Neural-network predictions for possibly hypothetical materials.

We ran ML-r2SCAN meta-GGA on Sr₂BiGaS₅ (No. 36) and found that its below-bandgap Fresnel reflectance is 0.18. We ran ML-HSE06 hybrid DFT on ordered Mg₀.₅Zn₃.₅O₃F₈ (No. 2) and found that its below-bandgap Fresnel reflectance is 0.041. When MgGe₂B₁₂ (No. 12) is calculated with ML-HSE06 hybrid DFT, the below-bandgap Fresnel reflectance is 0.23. When SmSn₂O₃Cl (No. 129) is calculated with ML-r2SCAN meta-GGA, the below-bandgap Fresnel reflectance is 0.16.